Estimates for ideal, clean interfaces

According to estimated r2SCAN+rVV10, Zr(0001) on Nb2O5(110) (B-type pentoxide structure) (remark: this method failed a lab check: a work of adhesion's change between two substrates) has an interfacial cleavage energy of 3.28 J/m².

According to estimated r2SCAN+rVV10, CoAl(110) on a V2C(110) substrate (remark: this method has passed no lab check, and failed one on pairs that react) has an interfacial cleavage energy of 3.97 J/m².

According to estimated r2SCAN+rVV10, the TmAu(100) [Pm-3m]/Pt(100) [Fm-3m] interface has a work of separation (WoS) of 5.16 J/m².

According to estimated r2SCAN+rVV10, the YRh2(100) [Fd-3m]/Ni(100) [Fm-3m] interface has a work of separation (WoS) of 3.53 J/m².

At the estimated r2SCAN+rVV10 level, TiN(001) on a Nb-terminated Nb2AlC(0001) substrate (remark: this method has passed no lab check, and failed one on pairs that react) shows an interfacial cleavage energy of 3 J/m².

According to estimated r2SCAN+rVV10, P63/mmc PtSb(10-11) on Im-3m Fe(100) has a work of separation (WoS) of 2.98 J/m².

At the estimated r2SCAN+rVV10 level, P4/nmm TaMoN(001) on F-43m BeS(100) (remark: this method failed a lab check: work of separation) shows a work of separation (WoS) of 1.37 J/m².

According to estimated r2SCAN+rVV10, the Li3Sb(100) [Fm-3m]/Ag2SiO3(001) [P2_12_12_1] interface has a work of separation (WoS) of 2.42 J/m².

At the estimated r2SCAN+rVV10 level, the PdCu3(110) [Pm-3m]/BaI2(100) [Pnma] interface (remark: this method failed a lab check: work of separation) shows a work of separation (WoS) of 0.81 J/m².

According to estimated r2SCAN+rVV10, the Zr3AlN(001) [Cmcm]/Ca(110) [Fm-3m] interface has a work of separation (WoS) of 1.7 J/m².

At the estimated r2SCAN+rVV10 level, the NbIr3(111) [Pm-3m]/ZnS(110) [F-43m] interface (remark: this method failed a lab check: work of separation) shows a work of separation (WoS) of 1.82 J/m².

According to estimated r2SCAN+rVV10, the LuMg(111) [Pm-3m]/Mg(0001) [P6_3/mmc] interface has a work of separation (WoS) of 1.65 J/m².

According to estimated r2SCAN+rVV10, the ThRh3(100) [Pm-3m]/PbS(100) [Fm-3m] interface (remark: this method failed a lab check: work of separation) has a work of separation (WoS) of 3.13 J/m².

At the estimated r2SCAN+rVV10 level, the YMg(100) [Pm-3m]/RbBr(100) [Fm-3m] interface (remark: this method failed a lab check: work of separation) shows a work of separation (WoS) of 0.32 J/m².

According to estimated r2SCAN+rVV10, the Ti2Se(100) [Pnnm]/Cu(110) [Fm-3m] interface has a work of separation (WoS) of 2.92 J/m².

At the estimated r2SCAN+rVV10 level, the Ni3C(10-14) [R-3c]/SnTe(100) [Fm-3m] interface (remark: this method failed a lab check: work of separation) shows a work of separation (WoS) of 2.46 J/m².

At the estimated r2SCAN+rVV10 level, P63/mmc Ru2B3(10-11) on R-3m CdCl2(0001) (remark: this method failed a lab check: work of separation) shows a work of separation (WoS) of 0.54 J/m².

At the estimated r2SCAN+rVV10 level, I4/mcm Mo2B(101) on P6/mmm YGa2(11-20) shows a work of separation (WoS) of 3.21 J/m².

According to estimated r2SCAN+rVV10, the Mg(10-10) [P6_3/mmc]/PdSi(101) [Pnma] interface has a work of separation (WoS) of 2.19 J/m².

According to estimated r2SCAN+rVV10, the HoMg(100) [Pm-3m]/LaS(100) [Fm-3m] interface has a work of separation (WoS) of 1.26 J/m².

At the estimated r2SCAN+rVV10 level, the In(001) [I4/mmm]/Ag(110) [Fm-3m] interface shows a work of separation (WoS) of 1.74 J/m².

At the estimated r2SCAN+rVV10 level, the MgH2(100) [P4_2/mnm]/RbN3(112) [I4/mcm] interface shows a work of separation (WoS) of 0.4 J/m².

At the estimated r2SCAN+rVV10 level, the NiSi2(110) [Fm-3m]/BN(0001) [P6_3/mmc] interface (remark: this method failed a lab check: work of separation) shows a work of separation (WoS) of 0.37 J/m².

At the estimated r2SCAN+rVV10 level, the RhSi(110) [P2_13]/In(110) [I4/mmm] interface shows a work of separation (WoS) of 1.56 J/m².